ML estimates for known or invented materials (not first-principles results)

Calculations on the LaAlxGa1−xO3 (x = 0.25)/LaScO3 heterojunction on a (001) PbSnO3 substrate with an ML model of a dielectric-dependent hybrid + SOC (remark: this method failed a lab check) yield a CBM of LaScO3 relative to LaAl0.25Ga0.75O3 of 0.7 eV.
Calculations on 1L PdSe2/PdBi2 with ML-r2SCAN+rVV10 yield an unrelaxed work of adhesion of 0.4 J/m2.
With ML-RPBE, we obtain for the (111) surface of Mn6GaGe in Fm-3m a RPBE E_ad(CO) of -1.5 eV.
With ML-r2SCAN+rVV10, we obtain for Si87N7C6 glass (density 2.383 g/cm³) (remark: a learned potential made the glass) a Young's modulus of elasticity of 127 GPa.
With an ML model of a dielectric-dependent hybrid + SOC, we obtain for the KTaO3/NaTaxSb1−xO3 (x = 0.5) heterojunction on a (001) Ba0.5Ca0.5Hf0.75Ge0.25O3 substrate (remark: this method failed a lab check) a CBM of NaTa0.5Sb0.5O3 relative to KTaO3 of 0.7 eV.
Calculations on orthorhombic Li4Ba2SrAs4 in P212121 with ML-r2SCANh yield a high-frequency dielectric constant of 7.8.
Calculations on tetragonal AgMgGaTe3 in I-42d (temperature: 300) with ML-DFT-r2SCAN yield a r2SCAN-BTE orientationally averaged lattice thermal conductivity at 300 K in the isotopically pure limit of 2.0 W/mK.
With ML-DFT-r2SCAN, we obtain for monoclinic CdZn3W4O16 in P2 a static dielectric constant ε_0 of 18.